Approximate values from a learned model for materials that may not exist

We ran ML-r²SCAN with HSE06 band edges on La_{Ca} in ordered Sr0.8Ca0.2O (#87) (Δμ at the growth limit of lowest defect ΔHf) (remark: further charges may be stable) and found that its formation energy with Fermi level at valence band top (charge 0) is 0.6 eV.
We ran ML-r²SCAN with HSE06 band edges on Sn_{As} in AlAs (#216) (Δμ at the growth limit of lowest defect ΔHf) (remark: further charges may be stable) and found that its formation energy with Fermi level at valence band top (charge 0) is 1.5 eV.
When S vacancy in NaCa2LaS4 (P2/m) (in the growth that favours it most) is calculated with ML-r²SCAN+rVV10 with HSE06 band edges (remark: further charges may be stable), the formation energy with Fermi level at valence band top (charge 0) is 1.3 eV.
We ran ML-r²SCAN+rVV10 with HSE06 band edges on N_{S} in PdS2 (#166) (Δμ at the growth limit of lowest defect ΔHf) (remark: further charges may be stable) and found that its formation energy with Fermi level at valence band top (charge 0) is 3.8 eV.